compound & method & remark & energy of formation [eV per atom] \\
\hline
amorphous 65.1ZrO2–20.5Al2O3–14.5GeO2 (mol%) & ML-r2SCAN+rVV10 & a learned potential made the glass & -3.3 \\
amorphous Au60Ba20Si20 oxide & ML-r2SCAN+rVV10 & a learned potential made the glass & -1.8 \\
amorphous 78.8ZnO-12.7Ga2O3-8.5In2O3 (mol%) & ML-r2SCAN+rVV10 & a learned potential made the glass & -1.7 \\
amorphous Si93P7 oxide & ML-r2SCAN+rVV10 & a learned potential made the glass & -2.9 \\
amorphous 44.4SiO2–44.4MgO–11.1P2O5 (mol%) & ML-r2SCAN+rVV10 & a learned potential made the glass & -2.9 \\
amorphous Ti55Si33Y12 oxide & ML-r2SCAN+rVV10 & a learned potential made the glass & -3.3 \\
amorphous Zr52Si30Cu18 oxide & ML-r2SCAN+rVV10 & a learned potential made the glass & -3.1 \\
amorphous 55Y2O3–25.2Al2O3–19.8HfO2 (mol%) & ML-r2SCAN+rVV10 & a learned potential made the glass & -3.7 \\
amorphous 83GeO2-17BaO (mol%) & ML-r2SCAN+rVV10 & a learned potential made the glass & -2.0 \\
amorphous Hf66Si25Al9 oxynitride with 50% N & ML-r2SCAN+rVV10 & a learned potential made the glass & -2.5 \\
a-Si0.71Al0.29O0.742N0.742 & ML-r2SCAN+rVV10 & a learned potential made the glass & -2.0 \\
amorphous 45.8ZrO2–42.5TiO2–11.7Al2O3 (mol%) & ML-r2SCAN+rVV10 & a learned potential made the glass & -3.4 \\
a-Si68Co32 (2.352 g/cc) & ML-r2SCAN+rVV10 & a learned potential made the glass & 0.0 \\
amorphous 65.9ZrO2–25.9SiO2–8.1La2O3 (mol%) & ML-r2SCAN+rVV10 & a learned potential made the glass & -3.5 \\
a-Si52C28B14N6 (2.071 g/cc) & ML-r2SCAN+rVV10 & a learned potential made the glass & 0.2 \\
amorphous Fe76B20Cu4 & ML-r²SCAN & a learned potential made the glass & 0.0 \\
amorphous In79Sn18Ge3 oxide & ML-r2SCAN+rVV10 & a learned potential made the glass & -1.8 \\
amorphous Al38La31Hf31 oxide & ML-r2SCAN+rVV10 & a learned potential made the glass & -3.6 \\
a-Sb14Al37Te49 & ML-r2SCAN+rVV10 & a learned potential made the glass & -0.3 \\
W70B18Co7Ta5 amorphous alloy & ML-r²SCAN & a learned potential made the glass & 0.2 \\
a-Sc56H19N16Cu9 (2.010 g/cc) & ML-r2SCAN+rVV10 & a learned potential made the glass & -0.9 \\
a-Si61C32H7 (2.323 g/cc) & ML-r2SCAN+rVV10 & a learned potential made the glass & 0.3 \\
amorphous Al53Hf25Si18Ti4 oxide & ML-r2SCAN+rVV10 & a learned potential made the glass & -3.3 \\
Ta69B31 amorphous alloy & ML-r²SCAN & a learned potential made the glass & -0.2 \\
amorphous Sb63B37 oxynitride with 50% N & ML-r2SCAN+rVV10 & a learned potential made the glass & -1.1 \\
amorphous Hf64Al26Ca10 oxynitride with 30% N & ML-r2SCAN+rVV10 & a learned potential made the glass & -2.9 \\
a-K14Se86 & ML-r2SCAN+rVV10 & a learned potential made the glass & -0.1 \\
amorphous La73Ba27 oxide & ML-r2SCAN+rVV10 & a learned potential made the glass & -3.4 \\
Fe64Ni18B18 amorphous alloy & ML-r²SCAN & a learned potential made the glass & 0.0 \\
a-Sb27Se11Te36S26 & ML-r2SCAN+rVV10 & a learned potential made the glass & -0.1 \\
a-Si0.56Al0.26Y0.18O0.296N0.99 & ML-r2SCAN+rVV10 & a learned potential made the glass & -1.7 \\
amorphous Sb36In29Se35 & ML-r2SCAN+rVV10 & a learned potential made the glass & -0.2 \\